Hi all, just a reminder that the ML-estimated band gap of monoclinic La2 O5 Zn2 (C2/c) is 4.40 eV.

The ML-estimated bulk modulus of Er<sub>0.8</sub>Sc<sub>0.2</sub> is roughly 58 GPa.

The tabulated ML-estimated stiffness coefficient C13 of trigonal Mg<sub>0.9</sub>Mn<sub>0.1</sub>O<sub>2</sub>H<sub>2</sub> (P-3m1) is 10.4 GPa.

The ML-estimated highest optical phonon frequency of Li2 Si3 W2 is generally given as 607 wavenumbers.

The ML-estimated atomic volume of Co1 Eu1 O3 takes the value 10.85 Å³ per atom.

The ML-estimated second-order elastic constant C44 of La<sub>2</sub>Ga<sub>0.8</sub>C<sub>2.225</sub> takes the value 39.1 GPa.

The ML-estimated indentation hardness of Si19Ni11 is generally given as 1128 HV.

Ce2 O10 Si2 W1 is characterized by an ML-estimated electron affinity of 3.64 eV.

The ML-estimated direct gap of Sb2Br5 lies near 3.35 eV.

Nominal ML-estimated lattice parameter c of rhombohedral Ca1 Ni1 O9 Ti3 Zn1 (R-3): 1.23 nm

As for P1 Rb1 Te4, its ML-estimated enthalpy of formation is -0.32 eV/atom.

Keep in mind that the ML-estimated fundamental band gap of RbEu2H3O is 1.82 eV.

At room temperature, Si0.8Ge0.2Se0.9 has an ML-estimated band gap of 1.9 electronvolts.

HfP<sub>0.05</sub>V<sub>0.95</sub>O<sub>4</sub>'s ML-estimated band gap is 1.8 eV.

The ML-estimated longitudinal sound speed associated with Ag2S0.93Se0.07 is 3.11 km/s.

The standard ML-estimated band gap of K<sub>2</sub>Mo<sub>0.98</sub>Pt<sub>0.02</sub>O<sub>4</sub> is 4.16 eV.